Surrogate-model predictions

compound  symmetry  system  functional  result
monoclinic ZrO2  -  interstitial Cr with charge +2  ML-predicted r2SCAN  migration barrier 2.62 eV
SiC  P63mc  vacancy-mediated Hf_C (V_C partner), q = -2, 4H  surrogate HSE06  kinetic barrier to long-range diffusion 4.24 eV
BN  -  Ge on interstitial sites with charge -2, zinc-blende  ML-predicted r2SCAN  activation energy for migration 2.43 eV
ZnSe  F-43m  S migration by the interstitial mechanism, zinc-blende, charge +1  ML-predicted r2SCAN  migration energy 0.71 eV
HfO2  -  Mn on interstitial sites carrying total charge +2, polar orthorhombic  estimated r2SCAN  migration energy 2.72 eV
YOF  -  +3 state of Ru(i), rhombohedral  ML-estimated r2SCAN  migration barrier 2.26 eV
zinc-blende GaSb  -  C_i, q = +2  surrogate r2SCAN  hopping barrier for long-range diffusion 0.73 eV
TiC  Fm-3m  Au migration by the vacancy mechanism, rock-salt, on Ti's site, paired with a vacancy of Ti  ML-predicted r2SCAN  migration barrier 4.56 eV